These calculated values have been blurred a little, so none is exact.

The table lists the approximate r2SCAN free energy of segregation to grain boundaries for the Al impurity in Ni at T = 650 K as 0.0 eV.
Using approximate r2SCAN, we find that the free energy of segregation to grain boundaries for the Zr impurity in Ta at T = 700 K is -0.52 eV.
The approximate r2SCAN value of the free energy of segregation to grain boundaries for the O impurity in Pt at T = 700 K is about -0.63 eV.
Here the free energy of segregation to grain boundaries for Hg in Ta at 450 K is given by approximate r2SCAN as -0.5 eV.
In the case of the Be impurity in Ni at T = 500 K, the free energy of segregation to grain boundaries from approximate r2SCAN is -0.35 eV.
The approximate r2SCAN number for the free energy of segregation to grain boundaries of K in Ta at 800 K is about -1.93 eV.
The approximate r2SCAN result for the free energy of segregation to grain boundaries of Rh in Pd at 900 K is 0.2 eV.
The approximate r2SCAN free energy of segregation to grain boundaries for the In impurity in Mo at T = 750 K is about -0.76 eV.
With the approximate r2SCAN functional, the free energy of segregation to grain boundaries for the Rh impurity in Ir at T = 800 K works out to -0.24 eV.
At the approximate r2SCAN level, the free energy of segregation to grain boundaries for the O impurity in Ta at T = 400 K is about -1.39 eV.
For a system consisting of the Ca impurity in Ti at T = 500 K, the approximate r2SCAN free energy of segregation to grain boundaries is about -0.50 eV.
The short answer is that the approximate r2SCAN free energy of segregation to grain boundaries for the Ag impurity in Ir at T = 850 K is -0.4 eV.
Evaluating the free energy of segregation to grain boundaries for the Ba impurity in Al at T = 450 K with approximate r2SCAN gives -2.37 eV.
The approximate r2SCAN data give the free energy of segregation to grain boundaries for the Zn impurity in Au at T = 450 K as about -0.1 eV.
In this work, the free energy of segregation to grain boundaries for Pt in Au at 850 K at the approximate r2SCAN level is about -0.11 eV.
